crystal & symmetry & functional & r2SCAN gap without SOC [eV] \\
\hline
K7NaMo16O52 & No. 155 & ML-r²SCAN & 3.37 \\
Sr6N2Te3 & No. 139 & ML-r²SCAN & 1.10 \\
PbSnI4 & C2/m & ML-r²SCAN & 2.11 \\
silicon tetrafluoride & No. 43 & ML-r²SCAN & 8.18 \\
Cd4Pb3Si3O12S & P-43n & ML-r²SCAN & 3.11 \\
Rb2LiEuH6 & No. 164 & ML-r²SCAN & 0.81 \\
SrBi3O4Br3 & No. 107 & ML-r²SCAN & 1.37 \\
Tl2TeBr2F4 & No. 139 & ML-r²SCAN & 2.52 \\
K4Lu3Mn3AuS10 & No. 4 & ML-r²SCAN & 1.13 \\
Ba2NiTiO5 & P4/mmm & ML-r²SCAN & 1.15 \\
C8H5BrN2S & No. 2 & ML-r²SCAN & 2.68 \\
Ca3ZnO4 & P63mc & ML-r²SCAN & 2.90 \\
Na2CaAl2Si3O11 & No. 2 & ML-r²SCAN & 5.43 \\
yttrium fluoride & No. 63 & ML-r²SCAN & 8.18 \\
LuNa(TiO3)2 & C2/c & ML-r²SCAN & 4.36 \\
Cs5MgZn3Ag5Cl18 & No. 12 & ML-r²SCAN & 3.25 \\
La4Ta2O11 & No. 2 & ML-r²SCAN & 4.16 \\
C40H26Br2 & No. 5 & ML-r²SCAN & 2.85 \\
C4H4Br4O4Sr3 & No. 60 & ML-r²SCAN & 4.76 \\
K3NaLi2As2 & No. 6 & ML-r²SCAN & 1.04 \\
MnSb2O4 & No. 12 & ML-r²SCAN & 1.71 \\
CsInPo2 & No. 140 & ML-r²SCAN & 1.12 \\
Sr3BiO3F3 & No. 62 & ML-r²SCAN & 4.14 \\
LiTa3O8 & C2/c & ML-r²SCAN & 3.98 \\